{"compound": "intermetallic WFe3Ni12", "space_group": "P4/mmm", "method": "ML-r2SCAN", "plasma frequency [eV]": 2.67}
{"compound": "Cu3Bi4Sb4Te4Pd21", "space_group": "I4mm", "method": "ML-r2SCAN", "plasma frequency [eV]": 3.65}
{"compound": "intermetallic LaYFe10", "space_group": "Pmmm", "method": "ML-r2SCAN", "plasma frequency [eV]": 3.61}
{"compound": "intermetallic Hf4CoAg", "space_group": "P4/mmm", "method": "ML-r2SCAN", "plasma frequency [eV]": 3.31}
{"compound": "intermetallic CaYMg3In", "space_group": "Imma", "method": "ML-r2SCAN", "plasma frequency [eV]": 3.52}
{"compound": "intermetallic Gd9Co", "space_group": "P21/c", "method": "ML-r2SCAN", "plasma frequency [eV]": 1.53}
{"compound": "InTa4S8 (indium tantalum sulfide)", "space_group": "P63/mmc", "method": "ML-r2SCAN", "plasma frequency [eV]": 1.98}
{"compound": "intermetallic Fe3Al13", "space_group": "P21", "method": "ML-r2SCAN, from the Fermi surface", "mean plasma frequency [eV]": 1.72}